Surrogate-model predictions

ML-predicted r2SCAN+rVV10 predicts that W(111) (Pm-3n) on a trigonal Ge2Sb2Te5(0001) substrate (remark: this method failed a lab check: work of separation) has a work of separation of 3.13 J/m².

ML-predicted r2SCAN+rVV10 predicts that rhombohedral LiPb(11-20) on a monoclinic TiO(201) substrate has a work of separation of 1.52 J/m².

ML-predicted r2SCAN+rVV10 gives hexagonal BaAgP(0001) on a cubic Li3Sb(111) substrate a work of separation of 1.06 J/m².

ML-predicted r2SCAN+rVV10 predicts that monoclinic ScTaO4(010) on a cubic BeS(100) substrate has a work of separation of 2.01 J/m².

ML-predicted r2SCAN+rVV10 predicts that rhombohedral RbHoS2(0001) on an orthorhombic Ta3N5(001) substrate has a work of separation of 0.45 J/m².

ML-predicted r2SCAN+rVV10 predicts that cubic ErMg(100) on a tetragonal NbGa3(112) substrate has a work of separation of 2.9 J/m².

ML-predicted r2SCAN+rVV10 gives cubic Pd3Sn(100) on a cubic Ag(111) substrate a work of separation of 2.81 J/m².

ML-predicted r2SCAN+rVV10 predicts that cubic LaMg2(110) on an orthorhombic BaPd(010) substrate has a work of separation of 1.1 J/m².

ML-predicted r2SCAN+rVV10 gives TaN(10-11) (P-6m2) on a rhombohedral Sr2NI(0001) substrate (remark: this method failed a lab check: work of separation) a work of separation of 0.5 J/m².

ML-predicted r2SCAN+rVV10 gives rhombohedral InF3(10-14) on a cubic Cs2TeCl6(110) substrate a work of separation of 0.56 J/m².

ML-predicted r2SCAN+rVV10 predicts that Fm-3m K2PdCl6(111) on Pnma TaVO5(010) has a work of separation of 0.19 J/m².

ML-predicted r2SCAN+rVV10 gives cubic CaO(100) on a cubic KZnF3(110) substrate a work of separation of 0.84 J/m².

ML-predicted r2SCAN+rVV10 predicts that an Ir(001)/Sc-terminated ScB2(11−21) stack (remark: this method has passed no lab check, and failed one on pairs that react) has a work of separation of 4.19 J/m².

ML-predicted r2SCAN+rVV10 gives Pnma Ni2Si(100) on P21/c La2SiO5(100) (remark: this method failed a lab check: work of separation) a work of separation of 1.58 J/m².

ML-predicted r2SCAN+rVV10 gives cubic CdF2(110) on an orthorhombic La2TiO5(001) substrate a work of separation of 1.98 J/m².

ML-predicted r2SCAN+rVV10 predicts that orthorhombic TiGe2(111) on a cubic Pb(100) substrate has a work of separation of 0.99 J/m².